Output of a DFT surrogate for materials that may not exist.

## Cu2HfTe3 (space group C2/m, No. 12), Pm-on-Cu substitution
ML-r2SCAN with HSE06 band edges results
remark: further charges may be stable; 4f levels left out
transition level above valence band (+1/0): 0.41 eV

## NaMnCuAsTe (space group P3m1, No. 156)
ML-DFT (r2SCAN) results
formation energy: -0.50 eV/atom

## Ta(110) on TaB(111) (CrB structure)
ML-r2SCAN+rVV10 results
remark: this method failed a lab check
work of separation: 5.16 J/m²

## CsNaAl2Cl8 (space group R-3, No. 148)
ML-r2SCAN+rVV10 results
hole mass: 11.1 m_e

## C13H18N2O (space group P2_1, No. 4), (100) facet
ML-DFT (r2SCAN) results
ionization energy: 4.93 eV

## WPt2Si3 (space group Pmc2_1, No. 26), Si hopping between interstitial positions, path: the easiest
ML-r2SCAN on a learned potential's paths results
migration barrier: 0.75 eV

## glassy magnesium-nitrogen-hydrogen (38 at.% Mg, 45 at.% N and 17 at.% H, 2.725 g/cc)
ML-r2SCAN+rVV10 results
remark: a learned potential made the glass
formation energy: -0.74 eV/atom

## bilayer CrBr3
ML-r2SCAN+rVV10 results
remark: this method failed a lab check
work of separation: 0.202 J/m²

## glassy germanium-silicon-antimony-selenium (13 at.% Ge, 32 at.% Si, 13 at.% Sb and 42 at.% Se)
ML-r2SCAN+rVV10 results
remark: a learned potential made the glass
density: 4.01 g/cm³

## glassy Zn-Ga-Si-O (cation ratio Zn:Ga:Si = 50:32:18)
ML-r2SCAN+rVV10 results
remark: a learned potential made the glass
density: 4.69 g/cm³

## monolayer MoTe2 on Pd(110)
ML-r2SCAN+rVV10 with HSE06 band edges results
remark: this method failed a lab check
electron barrier: 0.85 eV

## LaTi3Bi3 (space group P63/m), (10-10) surface
ML-r2SCAN+rVV10 results
work function: 4.04 eV

## V(110) on RuSi(110) (caesium chloride structure)
ML-r2SCAN+rVV10 results
remark: this method failed a lab check
work of separation: 4.85 J/m²

## Ca2WO5 (space group Pa-3, No. 205)
ML-r2SCAN+U results
static dielectric constant: 14.2

## Cu2ZnSiSe2S2 (space group C2), Co on Zn's site
ML-hybrid DFT (HSE06) results
remark: further charges may be stable
transition level above valence band (0/-1): 1.61 eV

## Al7Cd24RuTe32 (space group P-43m, No. 215)
ML-r2SCAN+rVV10 results
shear modulus: 14.4 GPa

## CrNiRh2 (space group P4/mmm, No. 123), (100) facet
ML-DFT (r2SCAN) results
work function: 4.40 eV

## UPdAl (space group P6_3/mmc, No. 194), (10-10) facet
ML-DFT (r2SCAN) results
work function: 3.94 eV

## dysprosium orthovanadate (space group C2/m, No. 12), (110) facet
an ML model of the study of adsorption in HSE06+D4 (starting from r2SCAN+rVV10's structures) results
adsorption energy of CO by HSE06+D4: -0.39 eV

## Mn9CrTc3Pt3O24 (space group Pnma, No. 62), (010) facet
an ML model of the study of adsorption in HSE06+D4 (starting from r2SCAN+rVV10's structures) results
adsorption energy of CO by HSE06+D4: -1.33 eV

## Os in W at 900 K
ML-DFT (r2SCAN) results
free energy of segregation to grain boundaries: -1.19 eV

## glassy iron-cobalt-boron-tellurium (64 at.% Fe, 19 at.% Co, 9 at.% B and 8 at.% Te)
ML-DFT (r2SCAN) results
remark: a learned potential made the glass
formation energy: 0.07 eV/atom

## La2Ga3As2Rh4 (space group P21212)
ML-DFT (r2SCAN) results
plasma frequency: 2.69 eV

## interface of PbHfO3 with Sr0.5Pb0.5ZrO3 grown on CaZrO3(001)
an ML model of a dielectric-dependent hybrid with spin–orbit coupling results
remark: this method failed a lab check
electron barrier from the first layer into the second: 1.09 eV